Formula  Symmetry  Method  Result
orthorhombic ordered Mg0.125Zn0.375Cd0.125Hg0.375S  Pbca, orthorhombic  ML-r2SCAN meta-GGA  effective hole mass 1.24 m0
monoclinic PbCa2Br6  C2/m, monoclinic  ML-r2SCAN+U+rVV10  effective hole mass 1.66 m0
tetragonal CaAu2O2  I4_1/amd, tetragonal  ML-r2SCAN meta-GGA  effective hole mass 0.88 m0
orthorhombic Cr2Fe3Cl5O6  Pmn2_1, orthorhombic  ML-r2SCAN+U  effective hole mass 4.5 m0
FeAs8O18  C2/c  ML-r2SCAN meta-GGA  effective hole mass 31.6 m0
monoclinic C10H9ClN2O4  Pc, monoclinic  ML-r2SCAN+rVV10  effective hole mass 8.2 m0
monoclinic Ba4Ca2La2Co4O15  Cc, monoclinic  ML-r2SCAN+U  effective hole mass 16.7 m0
triclinic P3O5F  P-1, triclinic  ML-r2SCAN+U  effective hole mass 1.92 m0
tetragonal FrLi2LaBi2  P-4m2, tetragonal  ML-r2SCAN meta-GGA  effective hole mass 0.57 m0
Ba3AsP  Cmmm  ML-r2SCAN+rVV10  effective hole mass 0.64 m0
triclinic Li3Fe(BTe3)2  P-1, triclinic  ML-r2SCAN+U  effective hole mass 1.07 m0
AgLiCu2Cl4  Pnnm  ML-r2SCAN+rVV10  effective hole mass 4.3 m0
stranskiite (CuZn2(AsO4)2)  -  ML-r2SCAN meta-GGA  effective hole mass 6.7 m0
orthorhombic AlC3N5  Pnma, orthorhombic  ML-r2SCAN, averaged at 300 K, over all directions  ⟨m_h*⟩ 1.98 m0
monoclinic ordered Cs0.5K0.5InSb4  C2, monoclinic  ML-r2SCAN+rVV10  effective hole mass 0.70 m0
rhombohedral Cs2NbSBr5  R3m, rhombohedral  ML-r2SCAN+rVV10  effective hole mass 2.29 m0